intermetallic IrPt (space group I4122) was studied in ML-PBEsol + SOC, where its resistivity at 300 K equals 18.4 μΩ cm.
intermetallic VNi3 (space group Pm-3m) was studied in ML-r²SCAN, where its resistivity at 300 K equals 20.4 μΩ cm.
LaNi4N (space group F-43m) was studied in ML-PBEsol + SOC, where its resistivity at 300 K equals 82 μΩ cm.
Within ML-PBEsol, intermetallic AlPt3 (space group Pm-3m) is found to have a resistivity at 300 K of 18.8 μΩ cm.
Within ML-r²SCAN, MnNi3 (space group Pm-3m) is found to have a resistivity at 300 K of 4.8 μΩ cm.
N3O4Ti8 (space group C2/m) was studied in ML-r²SCAN, where its resistivity at 300 K equals 71 μΩ cm.
Within ML-r²SCAN, BHTa2 (space group R-3m) is found to have a resistivity at 300 K of 14.9 μΩ cm.
Within ML-r²SCAN, intermetallic La2NbAg (space group Fm-3m) is found to have a resistivity at 300 K of 77 μΩ cm.